Estimates, from a fitted model

# ML-estimated atomic volume [Å³/atom]; ML-estimated energy of formation [eV atom⁻¹]; ML-estimated polycrystalline bulk modulus [GPa]; ML-estimated Debye characteristic temperature [K]; ML-estimated melting point T_m [kelvin]
Br3Mn6O22Sb9Si2 16.41 -1.8 52 280 1157
erbium iron selenide Er2FeSe4 25.1 -1.6 64 220 1695
Ca3AsClO4 16.37 -2.8 59 374 1556
Ba2FeAsS5 25.9 -1.3 37.8 234 1272
LaIrCP 17.71 -0.8 140 296 1894
CaCdSe2O6 14.86 -1.6 50 312 1101
Lu2Cr2S2O13 (P-1, no. 2) 12.50 -2.4 84 382 1482
In5Te5Br 32.6 -0.46 27.4 156 864
AgPF7 14.22 -2.2 18.1 208 442
C9F9N2O2 12.35 -0.8 9.6 211 373
BaYb2Ge0.2Si2.8O10 13.28 -3.4 117 440 2063
P3Cd 20.5 -0.15 59 276 1083
Li2HfGe2O7 11.69 -2.6 93 452 1571
BiTiO(RuO4) 12.54 -2.0 99 359 1384
Rh2S9Cl6 24.4 -0.43 13.5 184 468
KBe2BO3Cl2 16.09 -2.6 37.2 408 1155
Fe4SiO8 11.05 -2.0 173 559 1645
Mo2C19O9F10 13.24 -0.9 11.7 237 564
Li2Y2BeSi4O12F2 11.59 -3.4 110 580 1639
CdHgIS 28.6 -0.44 27.2 119 814
Mn3AuBr4N2O9F2 17.40 -1.0 19.5 185 557
Na4BiH6O6F 11.44 -1.5 33.3 331 752
MgPrIn 27.0 -0.51 53 269 1280
sodium indium tin selenide Na2In2SnSe6 (Cc, no. 9) 29.4 -0.79 19.9 159 890